Approximate values: calculated results with some random noise added.

At the approximate r²SCAN level, the segregation energy (from the interior of GaN) for indium substituted for aluminum or gallium at the interface between AlN and the GaN(0001) substrate (0.71×10¹⁴ per cm²) is -0.19 eV.
Next is the interface of GaSb with In$_{0.6875}$Al$_{0.3125}$As$_{0.875}$Sb$_{0.125}$ grown on GaSb(001), where approximate HSE06+SOC puts the hole barrier from the first layer into the second at about 0.42 eV.
The predicted electron barrier from the lower sheet into the upper for MoTe2 on ZrSe3, using approximate r2SCAN+rVV10 with HSE06 band edges, is 1.48 eV.
Approximate PBE0 | Li replacing Zn adjacent to Si replacing Ga in monoclinic InGaZnO$_4$ (P2/m, No. 10, an ordered alloy) | binding energy (positive if they attract) (Li_Zn(-1) + Si_Ga(+1) → Li_Zn–Si_Ga(0)) | about 0.5 eV
Note on N replacing O adjacent to Sn replacing In in monoclinic InGaZnO$_4$ (P2/m, No. 10, an ordered alloy) (remark: N_O–Sn_In(+5) may not be converged): transition level above valence band (+5/+1) with approximate HSE06 is about 1.4 eV.
In the approximate r²SCAN description of As_Ge or As_Si at the Si$_{0.5}$Ge$_{0.5}$/Si(111) interface (0.65×10¹⁴ per cm²) (remark: the alloy is an ordered stand-in), the segregation energy (from the interior of Si) is about 0.02 eV.
The binding energy (positive if they attract) (Si_Hf(-2) + v_O(0) → Si_Hf–v_O(-2)) that approximate HSE06 assigns to Si replacing Hf adjacent to the O vacancy in monoclinic HfO$_2$ (P2$_1$/c, No. 14) (remark: some electrons of Si_Hf(-2) may be the host's own) is about 0.99 eV.
Entry for Be on Ga's site next to Si on Sb's site in zinc-blende GaSb (F-43m): approximate HSE06 binding energy (positive if they attract) (between neutral defects) = about -0.17 eV.
Evaluating the upper bound on the migration barrier (in all three dimensions) for N migration by the vacancy mechanism in La2O3 (P-3m1, hexagonal, on O's site, paired with a vacancy of O, charge +1) with approximate r²SCAN gives 1.1 eV.
In approximate r²SCAN, the metastable transition level above valence band (+4/+3) associated with As replacing N adjacent to Be replacing Ga in wurtzite GaN (remark: As_N–Be_Ga(+4) can rearrange into a lower defect; As_N–Be_Ga(+4) has rearranged away from the named sites; As_N–Be_Ga(+4) may not be converged; As_N–Be_Ga can rearrange into a lower defect) is about -0.3 eV.
At the approximate r2SCAN+rVV10 with HSE06 band edges level, the electron barrier for a K(100)/Bi$_2$TeO$_5$(100) Schottky contact (remark: this method failed a lab check: a barrier's change between two metals on one substrate) is -0.10 eV.
Within approximate r2SCAN+rVV10, the work of separation for Ca$_3$SiO(110)/BaAu$_2$P$_4$(011) comes to 1.86 J/m².
What does approximate r²SCAN give for the segregation energy at the deepest site of Se solute in Al at 600 K? about -1.14 eV.
